Provenance: each value below was estimated by a machine-learned model emulating the named method, and none was calculated or measured. Some random noise has been added.

For the Pb(001)/C40-structured TaSi2(10-11) interface with N at 6.3 atoms per nm² (remark: this method has passed no lab check, and failed one on pairs that react), ML-r2SCAN+rVV10 gives the work of separation (relaxed separated slabs minus the joined interface, per unit area, with the impurity on its preferred side) as about 1.0 J/m2.
Applied to Au(001) deposited over 10.9 F atoms per square nanometre on Ga2O3(010) (β-gallia type) (remark: this method failed a lab check: a work of adhesion's change between two substrates), ML-r2SCAN+rVV10 gives the interfacial work of separation as 1.8 J/m2.
Q: What is the ML-r²SCAN work of separation (relaxed, with the impurity staying on whichever surface gives the lower energy) for Sc(0001) deposited over 0.94 ML of O on TiSi-terminated Mn5Si3-structured Ti5Si3(0001) (remark: not checked against measurements)? A: about 1.78 J/m2.
This section concerns CuAu(101) bonded to calcium hexaboride-structured YB6(111) with 12.1 Cr atoms per square nanometre in between (remark: not checked against measurements), whose work of separation after relaxation in ML-r²SCAN is 2.7 J/m2.
When a film of Pt(111) on antifluorite-structured Li2O(111) with B impurities at 9.5e14 cm⁻² at the interface (remark: this method failed a lab check: a work of adhesion's change between two substrates) is treated with ML-r2SCAN+rVV10, the relaxed interfacial work of separation is 1.9 J/m2.
For K(110) on Hf-terminated aluminium diboride-structured HfB2(0001) with Si impurities at 6.3e14 cm⁻² between them (remark: this method has passed no lab check, and failed one on pairs that react), the ML-r2SCAN+rVV10 interfacial work of separation (both surfaces relaxed, impurity retained by the one that binds it more strongly) is about 1.2 J/m2.
ML-r²SCAN puts the film-substrate work of separation (including relaxation, with the impurity remaining on the surface where it is more stable) for Nb(110) on BaO-terminated cubic perovskite-structured BaTiO3(001) with F at 0.83 monolayer coverage between them (remark: not checked against measurements) at 0.9 J/m2.
